La₂Hf₂O₇ (space group Fd3̄m), vanadium-for-Hf substitution by ML-DD-RSH-CAM (remark: further charges may be stable) -> donor level (0/1+) above E_v 2.34 eV
BaGe(AsO₄)₂ (space group C2/m), O interstitial by ML-r2SCAN with HSE06 band edges (remark: further charges may be stable) -> donor level (0/1+) above E_v 1.90 eV
SrTiN₂ (space group P4/nmm), O-for-N substitution by ML-HSE (remark: further charges may be stable) -> donor level (0/1+) above E_v 1.99 eV
YVO₄ (space group I4₁/a), Zr-for-Y substitution by ML-HSE (remark: further charges may be stable) -> donor level (0/1+) above E_v 3.24 eV
Ca2Zr5SnSe2N8 (space group P1), N vacancy by ML-HSE (remark: further charges may be stable) -> donor level (0/1+) above E_v 1.72 eV
monoclinic LaVO₄, Br-for-O substitution by ML-r2SCAN with HSE06 band edges (remark: further charges may be stable) -> donor level (0/1+) above E_v 3.39 eV
BaW₂TeO₉ (space group P2₁), H at an interstitial site by ML-HSE (remark: further charges may be stable) -> donor level (0/1+) above E_v 3.51 eV
SrHfV₂O₈ (space group C2/m), H at an interstitial site by ML-HSE (remark: further charges may be stable) -> donor level (0/1+) above E_v 3.03 eV
BiScO₃ (space group R3̄), Ge-for-Bi substitution by ML-r2SCAN with HSE06 band edges (remark: further charges may be stable) -> donor level (0/1+) above E_v 2.11 eV
ordered Cd₀.₇₅Zn₀.₂₅Te (space group I4̄2m), Te on the Zn site by ML-HSE (remark: further charges may be stable) -> donor level (0/1+) above E_v 0.46 eV
Rb₃NpPu₂Te₆ (space group C2/m), Rb on the Np site by ML-HSE (remark: further charges may be stable) -> donor level (0/1+) above E_v 0.12 eV
MgCd₂S₃ (space group Imm2), Ir-for-Mg substitution by ML-HSE (remark: further charges may be stable) -> donor level (0/1+) above E_v 1.18 eV
Nb2O5 (space group C2/c), Cr on Nb's site by ML-r2SCAN with HSE06 band edges (remark: further charges may be stable) -> donor level (0/1+) above E_v 1.72 eV
BaSi₆N₈ (space group Imm2), O-for-N substitution by ML-HSE (remark: further charges may be stable) -> donor level (0/1+) above E_v 4.13 eV
MgSnN₂ (space group P3m1), missing N atom by ML-r2SCAN with HSE06 band edges (remark: further charges may be stable) -> donor level (0/1+) above E_v 2.40 eV
La₂MgTiO₆ (space group C2/m), missing O atom by ML-PBE0 (remark: further charges may be stable) -> donor level (0/1+) above E_v 4.22 eV
HfO₂ (space group Pnma), Nb-for-Hf substitution by ML-HSE (remark: further charges may be stable) -> donor level (0/1+) above E_v 3.51 eV
H4PdC6 (space group P3221), interstitial C by ML-HSE (remark: further charges may be stable) -> donor level (0/1+) above E_v 1.09 eV
ordered CdTe₀.₂₅Se₀.₇₅ (space group P4̄3m), Y-for-Cd substitution by ML-r2SCAN+rVV10 with HSE06 band edges (remark: further charges may be stable) -> donor level (0/1+) above E_v 1.38 eV
Pb2Sb2O7 (space group Ima2), F on O's site by ML-HSE (remark: further charges may be stable) -> donor level (0/1+) above E_v 2.81 eV
YCoO3 (space group Pnma), V on Co's site by ML-r2SCAN with HSE06 band edges (remark: further charges may be stable) -> donor level (0/1+) above E_v 2.39 eV
Y₃GaO₆ (space group Cmc2₁), Si-for-Ga substitution by ML-HSE (remark: further charges may be stable) -> donor level (0/1+) above E_v 4.99 eV
Ag₂GeS₃ (space group P2₁2₁2₁), H at an interstitial site by ML-r2SCAN with HSE06 band edges (remark: further charges may be stable) -> donor level (0/1+) above E_v 1.35 eV
bixbyite-type Sm₂O₃, missing O atom by ML-HSE (remark: further charges may be stable; 4f levels left out) -> donor level (0/1+) above E_v 4.13 eV
LiAl₂VN₄ (space group I4̄2m), Al on the Li site by ML-DD-RSH-CAM (remark: further charges may be stable) -> donor level (0/1+) above E_v 3.28 eV
ordered GeTe₀.₂₅Se₀.₇₅ (space group R3m), Sb-for-Se substitution by ML-r2SCAN+rVV10 with HSE06 band edges (remark: further charges may be stable) -> donor level (0/1+) above E_v 0.01 eV
MgS (space group R3m), At-for-S substitution by ML-HSE (remark: further charges may be stable) -> donor level (0/1+) above E_v 4.24 eV
InB₃O₆ (space group P2₁/c), O interstitial by ML-r2SCAN with HSE06 band edges (remark: further charges may be stable) -> donor level (0/1+) above E_v 1.15 eV
MgMoO4 (space group Pnma), interstitial Mg by ML-HSE (remark: further charges may be stable) -> donor level (0/1+) above E_v 4.42 eV
PtS₂ (space group R3̄m), Cl-for-S substitution by ML-r2SCAN+rVV10 with HSE06 band edges (remark: further charges may be stable) -> donor level (0/1+) above E_v 1.23 eV
RbVO(P2O7) (space group P21/c), Ti on V's site by ML-HSE (remark: further charges may be stable) -> donor level (0/1+) above E_v 1.13 eV
ordered ZnTe₀.₂₅Se₀.₇₅ (space group Pmm2), Te on the Zn site by ML-HSE (remark: further charges may be stable) -> donor level (0/1+) above E_v 0.66 eV